Surrogate-model predictions

4H-SiC, tin–platinum defect pair (Sn_{Si}–Pt_{Si}) | ML-HSE06 | binding energy (positive if they attract) (Pt_Si(+1) + Sn_Si(0) → Pt_Si–Sn_Si(+1)): 0 eV